Estimates for ideal, clean interfaces

Ca3Ti2O7(100) [Cmc21] on top of P(010) [Cmce] / ML-predicted r²SCAN+rVV10 / W_sep 0.45 J m-2
Pm-3m ErMg(100) on F-43m BeTe(110) / ML-predicted r²SCAN+rVV10 (remark: this method failed a lab check: work of separation) / W_sep 1.59 J m-2
Nb5Te4(110) [I4/m] on top of Al(100) [Fm-3m] / ML-predicted r²SCAN+rVV10 / W_sep 1 J m-2
Cu2SnTe3(121) [Imm2] on top of BaPd(010) [Cmcm] / ML-predicted r²SCAN+rVV10 / W_sep 1.56 J m-2
MgTiO3(01-12) [R-3] on top of HfO2(210) [Pca21] / ML-predicted r²SCAN+rVV10 / W_sep 2 J m-2
CoB(001) [Pnma] on top of C(0001) [P63/mmc] / ML-predicted r²SCAN+rVV10 / W_sep 0.45 J m-2
Ag(001) on RuO2(110) (rutile structure) / ML-predicted r²SCAN+rVV10 (remark: this method has passed no lab check, and failed one on pairs that react) / W_sep 1.53 J m-2
RhSi(111) [P213] on top of Ni3N(0001) [P6322] / ML-predicted r²SCAN+rVV10 / W_sep 3.92 J m-2
P42/mnm Ti2N(210) on R-3m CuAlO2(01-12) / ML-predicted r²SCAN+rVV10 (remark: this method failed a lab check: work of separation) / W_sep 2.25 J m-2
W(100) [Im-3m] on top of TlInTe2(211) [I4/mcm] / ML-predicted r²SCAN+rVV10 (remark: this method failed a lab check: work of separation) / W_sep 2.54 J m-2
CoAl(110) [Pm-3m] on top of SmSF(001) [P4/nmm] / ML-predicted r²SCAN+rVV10 (remark: this method failed a lab check: work of separation) / W_sep 1.42 J m-2
Pr2O2S(01-11) [P-3m1] on top of Sm2O2S(01-11) [P-3m1] / ML-predicted r²SCAN+rVV10 / W_sep 1.69 J m-2
Cu(111) [Fm-3m] on top of Fe4N(110) [Pm-3m] / ML-predicted r²SCAN+rVV10 / W_sep 3.19 J m-2
C-terminated tungsten carbide-structured WC(0001) covered by CoAl(110) / ML-predicted r²SCAN+rVV10 (remark: this method has passed no lab check, and failed one on pairs that react) / W_sep 5.59 J m-2
PrMg(100) [Pm-3m] on top of MnSb(10-10) [P63/mmc] / ML-predicted r²SCAN+rVV10 / W_sep 2.14 J m-2
orthorhombic perovskite-structured LaGaO3(100) covered by In(101) / ML-predicted r²SCAN+rVV10 (remark: this method failed a lab check: a work of adhesion's change between two substrates) / W_sep 0.91 J m-2
B-terminated aluminium diboride-structured NbB2(0001) covered by Na(110) / ML-predicted r²SCAN+rVV10 (remark: this method has passed no lab check, and failed one on pairs that react) / W_sep 1.94 J m-2
Au(111) [Fm-3m] on top of ScGe(001) [Cmcm] / ML-predicted r²SCAN+rVV10 / W_sep 2.31 J m-2
CaI2(0001) [P-3m1] on top of RbLaSe2(11-20) [R-3m] / ML-predicted r²SCAN+rVV10 / W_sep 0.23 J m-2
C(100) [Fd-3m] on top of FeP2(101) [Pnnm] / ML-predicted r²SCAN+rVV10 / W_sep 5.25 J m-2
Cu(110) [Fm-3m] on top of UO2F2(0001) [R-3m] / ML-predicted r²SCAN+rVV10 (remark: this method failed a lab check: work of separation) / W_sep 0.96 J m-2
Cu2SnTe3(010) [Imm2] on top of Rh(100) [Fm-3m] / ML-predicted r²SCAN+rVV10 / W_sep 2.5 J m-2
GdScO3(100) [Pnma] on top of SiGe(110) [F-43m] / ML-predicted r²SCAN+rVV10 / W_sep 1.85 J m-2
LiZn(110) [Fd-3m] on top of Cu3TaS4(110) [P-43m] / ML-predicted r²SCAN+rVV10 (remark: this method failed a lab check: work of separation) / W_sep 1.18 J m-2
V6Si5(010) [Ibam] on top of IrF3(10-14) [R-3c] / ML-predicted r²SCAN+rVV10 (remark: this method failed a lab check: work of separation) / W_sep 4.73 J m-2
Ti2Se(100) [Pnnm] on top of Ti3InN(110) [Pm-3m] / ML-predicted r²SCAN+rVV10 / W_sep 3.27 J m-2
P-4m2 Ga2AsP(100) [zincblende (110)] on I-42m Cu2CdGeSe4(001) / ML-predicted r²SCAN+rVV10 / W_sep 0.55 J m-2
PrMg(111) [Pm-3m] on top of HfIr3(100) [Pm-3m] / ML-predicted r²SCAN+rVV10 / W_sep 4.23 J m-2
Sr(0001) [P63/mmc] on top of SrCuAs(0001) [P63/mmc] / ML-predicted r²SCAN+rVV10 (remark: this method failed a lab check: work of separation) / W_sep 1.05 J m-2
Mo3Ga(110) [Pm-3n] on top of AgGaTe2(110) [I-42d] / ML-predicted r²SCAN+rVV10 (remark: this method failed a lab check: work of separation) / W_sep 2.79 J m-2
scheelite-structured PbWO4(101) covered by Rh(111) / ML-predicted r²SCAN+rVV10 (remark: this method failed a lab check: a work of adhesion's change between two substrates) / W_sep 0.83 J m-2
I4/mcm TiSb2(101) on Fm-3m Xe(100) / ML-predicted r²SCAN+rVV10 (remark: this method failed a lab check: work of separation) / W_sep 0.18 J m-2